# A fitted model's guesses for possibly hypothetical materials

Compound	Theory	Remark	Electron Schottky barrier [eV]
CoIn2 on GaAs(110)	ML-r2SCAN with HSE06 band edges	this method failed a lab check	0.72
Si(110)–YH2 interface	ML-r2SCAN with HSE06 band edges	this method failed a lab check	0.32
NbSn2 on diamond(110)	ML-r2SCAN with HSE06 band edges	this method failed a lab check	4.27
AlN(0001)–Ni5Ga3 interface	ML-r2SCAN with HSE06 band edges	this method failed a lab check	2.60
diamond(100)–ScNi2 interface	ML-r2SCAN with HSE06 band edges	this method failed a lab check	4.03
CuAl2 on InAlAs2(001)	ML-r2SCAN with HSE06 band edges	this method failed a lab check	0.48
Ni3Ge on Ge(110)	ML-r2SCAN with HSE06 band edges	this method failed a lab check	0.55
GaN(000-1)–ZrMo2 interface	ML-r2SCAN with HSE06 band edges	this method failed a lab check	0.46